Machine-learning estimates, not calculations

formula; functional; remark; work per unit area to separate the interface into two free surfaces [J m⁻²]
ZrSiS (001) deposited on Ca2GeO4 (100); surrogate r2SCAN+rVV10; this method failed a lab check: work of separation; 0.42
ThTe (111) deposited on Th (100); surrogate r2SCAN+rVV10; -; 1.72
ThGe (100) deposited on TaNi3 (010); surrogate r2SCAN+rVV10; -; 4.32
P6/mmm TaB2(0001) on P63mc CdS(0001)A; surrogate r2SCAN+rVV10; this method failed a lab check: work of separation; 3.05
Nb5Ge3 (211) deposited on Li (100); surrogate r2SCAN+rVV10; -; 1.9
Sc2C (01-11) deposited on Sm (0001); surrogate r2SCAN+rVV10; -; 2.14
Cu3Au (111) deposited on Rh2P (111); surrogate r2SCAN+rVV10; -; 2.49
NdAlO3 (10-11) deposited on MgO2H2 (0001); surrogate r2SCAN+rVV10; -; 0.84
Fm-3m Co(111) on P4/mmm TiAl(110); surrogate r2SCAN+rVV10; -; 4.08
P6/mmm BaAg5(10-10) on I4/mmm Ca4As2O(001); surrogate r2SCAN+rVV10; this method failed a lab check: work of separation; 0.99
C2/m Zn2V2O7(021) on Fm-3m CdF2(110); surrogate r2SCAN+rVV10; -; 0.97
ScAs (100) deposited on PbSe (100); surrogate r2SCAN+rVV10; this method failed a lab check: work of separation; 0.52